Machine-learning estimates, not calculations

* diamond cubic Si [Fd-3m], Au on Si's site next to interstitial N: ML-estimated HSE06 (remark: shallow levels aren't counted) transition level above valence band (+1/0) 0.13 eV
* alpha-alumina [R-3c, No. 167], complex formed by Al-site Be and a vacant Al site: ML-HSE06 (remark: shallow levels aren't counted) transition level above valence band (-1/-2) 1.85 eV
* m-zirconia, complex formed by O-site P and Zr-site W: surrogate HSE06 (remark: shallow levels aren't counted) transition level above valence band (+7/+5) 1.83 eV
* 4H-silicon carbide [P6_3mc, No. 186], complex formed by C-site Zn and a N interstitial: ML-HSE06 (remark: shallow levels aren't counted) transition level above valence band (+3/+2) 0.08 eV
* baddeleyite-type hafnium oxide, complex formed by Hf-site Na and Hf-site Sn: estimated HSE06 (remark: shallow levels aren't counted) transition level above valence band (-1/-3) 1.73 eV
* zinc oxide (ZnO), complex formed by Zn-site C and a Cu interstitial: ML-predicted HSE06 (remark: shallow levels aren't counted) transition level above valence band (+1/0) 2.48 eV
* bixbyite In2O3 [Ia-3], Ca on In's site next to Ga on In's site: surrogate HSE06 (remark: shallow levels aren't counted) transition level above valence band (+1/0) 0.42 eV
* gallium antimonide (GaSb), complex formed by Ga-site K and a vacant Ga site: ML-HSE06 (remark: shallow levels aren't counted) transition level above valence band (-1/-2) 0.54 eV